# Values estimated by a neural network for known or invented materials

We ran ML-r2SCAN+rVV10 on glassy Si0.66Al0.23B0.11O0.732N0.732 (remark: a learned potential made the glass) and found that its formation energy is -1.95 eV/atom. When a film of cubic PbS(100) on tetragonal Bi2O2Se(112), lattice match 2 is calculated with ML-r2SCAN+rVV10 with HSE06 band edges, the valence offset (film less substrate) is 1.01 eV. We ran ML-PBEsol on CuScHfSe4 (C2/c) and found that its estimated band gap is 0.07 eV. When Ho3Ge4Si (Pm) is calculated with ML-r2SCAN, the shear modulus is 50 GPa. When the (001) surface of LiCo2Ni8 (C2/m) is calculated with ML-r2SCAN, the surface energy is 2.07 J/m2. We ran ML-r2SCAN with HSE06 band edges on O-site Mn in BeAs2O6 (P4_2/mnm) (remark: further charges may be stable) and found that its transition level above valence band (+1/0) is 2.57 eV. We ran ML-r2SCAN on YAu8In2 (C2/m) and found that its formation energy is -0.34 eV/atom. When LaSc6In3O12 (P21) is calculated with ML-HSE06, the estimated band gap is 1.80 eV. When Y3Se3S (I4_132) is calculated with ML-r2SCAN, the formation energy is -2.21 eV/atom. When a film of tetragonal ZnSnP2(110) on monoclinic AlNbO4(20-1), lattice match 2 is calculated with ML-r2SCAN+rVV10 with HSE06 band edges, the valence offset (film less substrate) is 2.04 eV. When Al0.5625Ga0.4375Sb/In0.8125Al0.1875As0.6875Sb0.3125 on InP(001) is calculated with ML-HSE06 + SOC (remark: this method failed a lab check), the hole barrier from the first layer into the second is 0.23 eV. We ran ML-HSE06 + SOC on the junction between AlAs0.125Sb0.875 and In0.375Al0.625P, pseudomorphic on InAs(001) (remark: this method failed a lab check) and found that its hole barrier from the first layer into the second is 0.49 eV.